ML-r2SCAN meta-GGA predicts that the interface between V3Sn and amorphous Al2O3 (remark: a learned potential made the glass) has a rigid work of separation of 0.81 J m-2. ML-r2SCAN meta-GGA gives the interface between crystalline Zr3TaN4 and amorphous ZrO2 (remark: a learned potential made the glass) a rigid work of separation of 1.98 J m-2. ML-r2SCAN meta-GGA gives the interface between crystalline Ni3La and amorphous HfO2 (remark: a learned potential made the glass) a rigid work of separation of 2.78 J m-2. ML-r2SCAN meta-GGA predicts that crystalline W3AlSe4 on amorphous Al2O3 with 7 O/nm² between them (remark: a learned potential made the glass) has a rigid work of separation of 2.31 J m-2. ML-r2SCAN meta-GGA predicts that the interface between largely disordered CdPt and amorphous ZrO2, interfacial oxygen 2 nm⁻² (remark: a learned potential made the glass) has a rigid work of separation of 2.55 J m-2. ML-r2SCAN meta-GGA gives the interface between crystalline Cd3Rh and amorphous HfO2 (remark: a learned potential made the glass) a rigid work of separation of 0.83 J m-2. ML-r2SCAN meta-GGA predicts that Re3Ta on amorphous ZrO2 (remark: a learned potential made the glass) has a rigid work of separation of 3.35 J m-2. ML-r2SCAN meta-GGA predicts that the interface between La3Zr and amorphous Al2O3 (remark: a learned potential made the glass) has a rigid work of separation of 3.21 J m-2. ML-r2SCAN meta-GGA predicts that the interface between crystalline Nb3Ta and amorphous HfO2 (remark: a learned potential made the glass) has a rigid work of separation of 3.03 J m-2. ML-r2SCAN meta-GGA gives Ir3Ru on amorphous HfO2 (remark: a learned potential made the glass) a rigid work of separation of 1.97 J m-2. ML-r2SCAN meta-GGA gives crystalline Au3Ir on amorphous HfO2 (remark: a learned potential made the glass) a rigid work of separation of 0.92 J m-2. ML-r2SCAN meta-GGA predicts that PbTi on amorphous Al2O3 (remark: a learned potential made the glass) has a rigid work of separation of 0.57 J m-2. ML-r2SCAN meta-GGA gives the interface between Hf3Pb and amorphous SiO2 (remark: a learned potential made the glass) a rigid work of separation of 0.96 J m-2. ML-r2SCAN meta-GGA predicts that crystalline Si3W on amorphous Al2O3 with 2 O/nm² between them (remark: a learned potential made the glass) has a rigid work of separation of 1.93 J m-2. ML-r2SCAN meta-GGA predicts that Ti3La on amorphous HfO2 with 2 O/nm² between them (remark: a learned potential made the glass) has a rigid work of separation of 3.54 J m-2. ML-r2SCAN meta-GGA gives the interface between Si3Pt and amorphous HfO2 (remark: a learned potential made the glass) a rigid work of separation of 2.25 J m-2. ML-r2SCAN meta-GGA gives the interface between CoLu and amorphous HfSiO4 (remark: a learned potential made the glass) a rigid work of separation of 2.23 J m-2. ML-r2SCAN meta-GGA predicts that ScRu on amorphous Al2O3 (remark: a learned potential made the glass) has a rigid work of separation of 3.37 J m-2. ML-r2SCAN meta-GGA gives Ta3Ga on amorphous SiO2 (remark: a learned potential made the glass) a rigid work of separation of 1.15 J m-2. ML-r2SCAN meta-GGA predicts that the interface between Y3Bi and amorphous Al2O3 (remark: a learned potential made the glass) has a rigid work of separation of 2.80 J m-2. ML-r2SCAN meta-GGA gives the interface between crystalline ScZrN2 and amorphous HfO2 (remark: a learned potential made the glass) a rigid work of separation of 2.14 J m-2. ML-r2SCAN meta-GGA gives the interface between largely disordered Hf3Cu and amorphous HfO2 (remark: a learned potential made the glass) a rigid work of separation of 4.03 J m-2. ML-r2SCAN meta-GGA predicts that Zr3Cd on amorphous Al2O3 (remark: a learned potential made the glass) has a rigid work of separation of 2.04 J m-2. ML-r2SCAN meta-GGA predicts that the interface between crystalline HfWN2 and amorphous Al2O3, interfacial oxygen 7 nm⁻² (remark: a learned potential made the glass) has a rigid work of separation of 3.92 J m-2.